Machine-learning estimates (not first-principles results)

When As2O5Te (C2/c) is calculated with ML-r²SCAN, the G is 16.9 GPa.

When melt-quenched amorphous Si20.8Ta10.6La5.1O39.4N24.2 is calculated with ML-HSE06 (remark: a learned potential made the glass), the predicted bandgap with tail states is 3.57 eV.

When cubic AlAs (110) with a cubic Cu3NbSe4 (110) overlayer is calculated with ML-r²SCAN+rVV10 (remark: this method failed a lab check), the ideal work of separation is 0.79 J m-2.

We ran ML-r²SCAN on a-Fe-B-P (16 at.% B and 13 at.% P, balance Fe) (remark: a learned potential made the glass) and found that its mass density ρm is 7.02 g cm⁻³.

When TiSO4 (P-42m) is calculated with ML-HSE06, the predicted E_gap is 2.44 eV.

When tetragonal Ba3SiO5 (110) on top of monoclinic Nb2O5 (100) is calculated with ML-r²SCAN+rVV10 with HSE06 band edges, the valence band offset of the film with respect to the substrate is 0.89 eV.

We ran ML-r²SCAN on crystalline NiPb on amorphous HfSiO4 (remark: a learned potential made the glass) and found that its unrelaxed interfacial separation energy per unit area is 0.18 J m-2.

We ran ML-HSE06 on Pt32C31 (P-42m) and found that its enthalpy of formation is 0.18 eV atom⁻¹.

When diamond (110) contacted by VPt3 is calculated with ML-r²SCAN with HSE06 band edges (remark: this method failed a lab check), the n-type Schottky barrier height is 4.22 eV.

When the Tb–Ge exchange defect in BeTb2Ge2 (P4/mbm) (charge: 0) is calculated with ML-r²SCAN, the ΔE for site exchange of a nearby atom pair is 4.52 eV.

We ran ML-r²SCAN on BaSi3 (I-4m2) and found that its ρ(300 K) is 39.5 micro-ohm cm.

We ran an ML model of the study of adsorption in HSE06 (starting from r²SCAN's structures) on the (101) surface of Ta3B2Au4S2 (I41md) and found that its hydrogen adsorption energy calculated with the HSE06 hybrid functional is -0.62 eV.

We ran ML-r²SCAN on Cd25Sb10Se8S12 (P2) and found that its ion-clamped dielectric constant (r²SCAN) is 8.4.

When Sr3PtO4 (I4/mmm) is calculated with ML-HSE06, the clamped-ion dielectric permittivity ε(∞) is 4.29.

When the (001) surface of YMnSiN (P4/nmm) is calculated with ML-r²SCAN, the E_vac − EF is 2.90 eV.

We ran ML-r²SCAN on the (102) surface of TcZr4 (Fmmm) and found that its E_surf is 1.85 J m-2.

When TiPdO2 (P1) is calculated with ML-r²SCAN (remark: without LO-TO splitting), the highest Γ-point phonon frequency is 676 cm-1.

When the MgSe–InxGa1−xAs (x = 0.5) heterointerface, strained to InP (001) is calculated with ML-HSE06+SOC (remark: this method failed a lab check), the conduction band offset of the second layer with respect to the first layer is -1.02 eV.

We ran ML-r²SCAN+rVV10 with HSE06 band edges on tetragonal Ca4Sb2O (001) with a cubic ScPt3 (100) overlayer (remark: this method failed a lab check) and found that its n-type Schottky barrier height is 0.50 eV.

We ran ML-r²SCAN on V5ScC3 (C2/m) and found that its enthalpy of formation is -0.52 eV atom⁻¹.

When the Au (001)–B-terminated aluminium diboride-structured ScB2 (11−21) interface is calculated with ML-r²SCAN+rVV10 (remark: this method failed a lab check), the ideal work of separation is 2.99 J m-2.

We ran ML-PBEsol+SOC on Sc3TlP (Pm-3m) and found that its ρ(300 K) is 38.8 micro-ohm cm.

When the (10-10) surface of Er2V3Pt (R-3m) is calculated with ML-r²SCAN, the E_surf is 1.69 J m-2.

We ran ML-r²SCAN on Na4Li2Sn3Te3O18 (C2) and found that its clamped-ion dielectric permittivity ε(∞) is 3.14.